Estimated by a model fitted to DFT

Calculations on interstitial Co next to interstitial F in monoclinic HfO2 (P21/c) with ML-estimated hybrid DFT (HSE06) (remark: shallow levels aren't counted) yield a double acceptor level (−1/−2) above Ev of 5.23 eV.